BiSc2Cu9 intermetallic (Fm-3m, no. 225); ML-r²SCAN; −ε′/ε″ (633 nm): 0.36
Zr6P3C2N (P-421m); ML-r²SCAN; −ε′/ε″ (633 nm): 0.00
Sr4Au2Ga5 intermetallic (P2/m, no. 10); ML-r²SCAN; −ε′/ε″ (633 nm): 0.70
Ba2Sr6In7Ga2Si (R3m, no. 160); ML-r²SCAN; −ε′/ε″ (633 nm): 0.12
Ca2Ni3Ag intermetallic (P-1, no. 2); ML-r²SCAN; −ε′/ε″ (633 nm): 0.34
Hf6Zr2Cr8Ni3Au (Pmm2, no. 25); ML-r²SCAN; −ε′/ε″ (633 nm): 0.04
CaNi2Ga2 intermetallic (I4/mmm, no. 139); ML-r²SCAN; −ε′/ε″ (633 nm): 0.59
CaInPdAg intermetallic (F-43m, no. 216); ML-r²SCAN; −ε′/ε″ (633 nm): 2.81
Au3GaMo intermetallic (C2/m, no. 12); ML-r²SCAN; −ε′/ε″ (633 nm): 0.16
nickel indium antimonide (Ni14InSb) (P4/mmm, no. 123); ML-r²SCAN; −ε′/ε″ (633 nm): 0.54
Sr2MnCu15Si4Sb4Rh3 (P-4m2, no. 115); ML-r²SCAN; −ε′/ε″ (633 nm): 0.16
FeRh5Zr2 intermetallic (I4/mmm, no. 139); ML-r²SCAN; −ε′/ε″ (633 nm): 0.04